Wherever a method is named below, the value is a machine-learned estimate of what it would give, not a calculation or measurement. Some random noise has been added.

In this work, the complex binding energy for neutral defects (positive if bound) for H on Si's site next to interstitial Ti in diamond cubic Si (Fd-3m) at the ML-predicted HSE06 level is 3.2 eV.
For the zinc interstitial at the interface that Si(110) forms with TaB (relaxed from COD 2310099) (remark: an idealized interface), ML-predicted r²SCAN gives the segregation energy per dopant atom as about -1.8 eV.
In the case of an interstitial aluminum atom at the Ge(001) face beneath a layer of Os (hcp) (remark: an idealized interface), the interface segregation energy (referenced to the dopant inside the semiconductor, negative if the best interface site attracts it) from ML-predicted r²SCAN is about -3.3 eV.
This section concerns a Bi–S defect pair (Bi_B–S_i) in c-BN, whose binding energy (positive if they attract) (between neutral defects) in ML-predicted HSE06 is about 3.1 eV.
Going by ML-predicted HSE06, the complex binding energy (energy cost of separating the pair) for neutral pair from neutral constituents for vanadium on Al's site next to interstitial F in zinc-blende AlAs (F-43m) should be 2.6 eV.
The binding energy (positive if they attract) (between neutral defects) for the tungsten–niobium complex (Wᵢ–Nbᵢ) in C (Fd3̄m), according to ML-predicted HSE06, is 5.27 eV.
At the ML-predicted r²SCAN level, the relaxed work of separation (cost per unit area of detaching the film, with the impurity on the more favourable face) for the Y(0001)/Ta-terminated Ta$_{2}$B(001) (CuAl2 type) interface with 12.0 atoms/nm² of manganese (remark: not checked against measurements) is 3.63 J m-2.
The pairing energy (positive means attraction) for neutral defects obtained with ML-predicted HSE06 for the complex formed by Ti-site Ta and Sr-site Ni in tetragonal STO (#140) is 0.4 eV.
Property: E$_b$ (neutral pair from neutral constituents, energy released on pairing); system: interstitial Au next to interstitial Ti in zinc-blende AlAs (F-43m); ML-predicted HSE06 value: 1.4 eV.
Question: For the Se_O–Zn_i pair in zircon (ZrSiO4), what is the association energy (neutral pair from neutral constituents, energy cost of separating the pair) in ML-predicted HSE06? Answer: 0.4 eV.
Note on the PV cluster in diamond cubic Si (Fd-3m) with an extra silver atom between lattice sites attached: trapping energy (energy released when the neutral cluster binds one more neutral interstitial) with ML-predicted HSE06 is 4.6 eV.
Result for the Mo(110)/Y$_{2}$O$_{3}$(110) (bixbyite type) boundary decorated with manganese at 6.3 atoms per nm² (remark: not checked against measurements), ML-predicted r²SCAN level, relaxed work of adhesion: 2.1 J m-2.
